Neural-network predictions for possibly hypothetical materials (not first-principles results):

ML-r2SCAN+rVV10 gives amorphous Ag8Sb43Se49 (remark: a learned potential made the glass) a Young's modulus of 23.1 GPa.
ML-r2SCAN+rVV10 gives amorphous Si53Zn30Ga17 oxide (remark: a learned potential made the glass) a Young's modulus of 71 GPa.
ML-r2SCAN+rVV10 predicts that amorphous Te53Ti26Bi21 oxide (remark: a learned potential made the glass) has a Young's modulus of 53 GPa.
ML-r2SCAN+rVV10 predicts that amorphous Si43Lu40Ti17 oxide (remark: a learned potential made the glass) has a Young's modulus of 93 GPa.
ML-r2SCAN+rVV10 predicts that amorphous Ge9Te91 (remark: a learned potential made the glass) has a Young's modulus of 19.0 GPa.
ML-r2SCAN predicts that amorphous B8Fe63Ni29 (remark: a learned potential made the glass; the modulus is about 15% above a fully relaxed glass's) has a Young's modulus of 143 GPa.
ML-r2SCAN+rVV10 predicts that amorphous Si61Nb27Ge8B4 oxide (remark: a learned potential made the glass) has a Young's modulus of 56 GPa.
ML-r2SCAN+rVV10 predicts that amorphous Ge10Sb32Te58 (remark: a learned potential made the glass) has a Young's modulus of 21.3 GPa.
ML-r2SCAN+rVV10 predicts that amorphous Ag62Ti25Ge13 oxide (remark: a learned potential made the glass) has a Young's modulus of 68 GPa.
ML-r2SCAN+rVV10 predicts that amorphous Hf27S25Te48 (remark: a learned potential made the glass) has a Young's modulus of 31.9 GPa.
ML-r2SCAN+rVV10 predicts that amorphous Hf0.58Nb0.3Zr0.12O2.15 (remark: a learned potential made the glass) has a Young's modulus of 125 GPa.
ML-r2SCAN+rVV10 gives amorphous In0.53Zn0.35Sn0.12O1.385 (remark: a learned potential made the glass) a Young's modulus of 107 GPa.
ML-r2SCAN+rVV10 gives amorphous In0.6Si0.19Bi0.14Zn0.07O1.56 (remark: a learned potential made the glass) a Young's modulus of 86 GPa.
ML-r2SCAN+rVV10 gives amorphous Ba28Se50Ti22 (remark: a learned potential made the glass) a Young's modulus of 32.8 GPa.
ML-r2SCAN predicts that amorphous Co54Si46 (remark: a learned potential made the glass; the modulus is about 15% above a fully relaxed glass's) has a Young's modulus of 196 GPa.
ML-r2SCAN predicts that amorphous Si33W67 (remark: a learned potential made the glass; the modulus is about 15% above a fully relaxed glass's) has a Young's modulus of 232 GPa.
ML-r2SCAN+rVV10 predicts that amorphous As30Ge27S25Se18 (remark: a learned potential made the glass) has a Young's modulus of 25.0 GPa.
ML-r2SCAN+rVV10 predicts that amorphous Si0.73B0.23K0.04O1.825 (remark: a learned potential made the glass) has a Young's modulus of 48.6 GPa.
ML-r2SCAN+rVV10 predicts that amorphous Nb0.5Te0.3S0.2 (remark: a learned potential made the glass) has a Young's modulus of 66 GPa.
ML-r2SCAN+rVV10 predicts that amorphous In0.35Zn0.29Sn0.25Pb0.11O1.425 (remark: a learned potential made the glass) has a Young's modulus of 94 GPa.
ML-r2SCAN+rVV10 predicts that amorphous Hf0.92Lu0.06La0.02OxNy (N/(N+O) = 0.5) (remark: a learned potential made the glass) has a Young's modulus of 160 GPa.
ML-r2SCAN+rVV10 gives amorphous Hf0.58Nb0.26Al0.09Si0.07O2.085 (remark: a learned potential made the glass) a Young's modulus of 121 GPa.
ML-r2SCAN+rVV10 gives amorphous Ga31Se50Ta19 (remark: a learned potential made the glass) a Young's modulus of 50.0 GPa.
ML-r2SCAN+rVV10 gives amorphous Si91Cu9 oxynitride with 73% N (remark: a learned potential made the glass) a Young's modulus of 203 GPa.
ML-r2SCAN+rVV10 gives amorphous Si0.49La0.36Al0.15OxNy (N/(N+O) = 0.12) (remark: a learned potential made the glass) a Young's modulus of 88 GPa.
ML-r2SCAN+rVV10 predicts that amorphous Si0.64Mg0.21K0.15O1.565 (remark: a learned potential made the glass) has a Young's modulus of 58 GPa.
ML-r2SCAN predicts that amorphous B22Fe51Ta27 (remark: a learned potential made the glass; the modulus is about 15% above a fully relaxed glass's) has a Young's modulus of 184 GPa.
ML-r2SCAN+rVV10 gives amorphous Si65Na24Co11 oxide (remark: a learned potential made the glass) a Young's modulus of 57 GPa.
ML-r2SCAN+rVV10 gives amorphous Ge37S36Te27 (remark: a learned potential made the glass) a Young's modulus of 22.3 GPa.
ML-r2SCAN+rVV10 gives amorphous Ga12Sb12Te76 (remark: a learned potential made the glass) a Young's modulus of 21.4 GPa.
ML-r2SCAN+rVV10 predicts that amorphous Si54Zn46 oxide (remark: a learned potential made the glass) has a Young's modulus of 70 GPa.
ML-r2SCAN+rVV10 gives amorphous Sb27Te47Se26 (remark: a learned potential made the glass) a Young's modulus of 20.3 GPa.